Estimated by a model fitted to DFT

Compound & Symmetry & System & Method & Remark & Result \\
\hline
diamond-cubic Ge & - & Pd on Ge's site next to S on Ge's site & surrogate HSE06 & shallow levels aren't counted & CBM-referenced depth of ε(+1/0) 0.61 eV \\
zinc-blende AlAs & F-43m & K_Al-Si_Al pair & estimated HSE06 & shallow levels aren't counted & transition level below conduction band (+1/0) 1.52 eV \\
tetragonal SrTiO3 & - & Mo_Sr-Te_O pair & ML-predicted HSE06 & shallow levels aren't counted & CBM-referenced depth of ε(+6/+5) 2.2 eV \\
wurtzite AlN & P63mc & Cl_N-Sr_Al complex & ML-estimated HSE06 & shallow levels aren't counted & +2/+1 transition level relative to the CBM (downward) 5.24 eV \\
monoclinic ZrO2 & - & Sc_Zr-Mn_i pair & estimated HSE06 & shallow levels aren't counted & transition level below conduction band (-1/-2) 0.4 eV \\
monoclinic HfO2 & - & N on O's site next to Re on Hf's site & ML-estimated HSE06 & shallow levels aren't counted & ε(0/-1) measured down from the conduction band edge 1.47 eV \\
α-quartz SiO2 & - & arsenic replacing a silicon atom next to substitutional boron on the silicon sublattice & ML-estimated HSE06 & shallow levels aren't counted & CBM-referenced depth of ε(+1/0) 7.05 eV \\
alpha-CaF$_{2}$ & - & defect pair of Na replacing Ca and a vanadium interstitial defect & surrogate hybrid DFT (HSE06) & shallow levels aren't counted & (0/1+) defect level below the bottom of the conduction band 3.51 eV \\